A machine-learned model estimated all of the following values to approximate the stated functional; they are not calculations or measurements. Some random noise has been added.

The entry for the interface between Ag(111) and Ni2Si(210) containing F at an areal density of 8.1 nm^-2 (remark: this method has passed no lab check, and failed one on pairs that react) records the ML-predicted r2SCAN+rVV10 relaxed separation work as about 0.7 J/m2.
The ML-predicted r2SCAN+rVV10 prediction for the relaxed work of separation of the Sr(111)/W2B(101) junction incorporating 4.1 atoms of H per square nanometre (remark: this method has passed no lab check, and failed one on pairs that react) is 2.68 J/m2.
For the Ag(111)-on-B-terminated W2B(001) interface carrying 7.6e14 F atoms per square centimetre (remark: this method has passed no lab check, and failed one on pairs that react), ML-predicted r2SCAN+rVV10 gives the interfacial work of separation as 1.18 J/m2.
The ML-predicted r2SCAN+rVV10 prediction for the interfacial work of separation of the Au(111)/RuO2(101) interface with C at a coverage of 1/2 ML (remark: this method has passed no lab check, and failed one on pairs that react) is about 0.6 J/m2.
Note on the Pb(001)/TiO2-terminated SrTiO3(001) junction incorporating 1.33 ML of O (remark: not checked against measurements): work of separation with ML-predicted r2SCAN is 0.0 J/m2.
The ML-predicted r2SCAN+rVV10 functional places the work of separation (relaxed separated slabs minus the joined interface, per unit area, with the impurity on its preferred side) for Sc-terminated ScB2(0001) covered first with 9.0 atoms of N per square nanometre and then with Sn(100) (remark: this method has passed no lab check, and failed one on pairs that react) at about 2.0 J/m2.
